ML estimates for known or invented materials:

Q: What does ML-r2SCAN meta-GGA give for Mg3Sc6FeIr8 [No. 157]?
A: The atomisation energy per atom including spin-orbit effects is 5.53 eV per atom.

Q: What does ML-r2SCAN+rVV10 give for C10H8MnN6O4Se2 [No. 2]?
A: The predicted volume deformation potential of the band gap aV is 1.15 eV.

Q: What does ML-r2SCAN meta-GGA give for Ru5Al4Sn [P4/mmm]?
A: The ωp,min is 5.58 eV.

Task: estimate the ML-r2SCAN meta-GGA result for Ta3SiMo8 [No. 71].
Answer: crystallographic density Dx 11.6 g/cc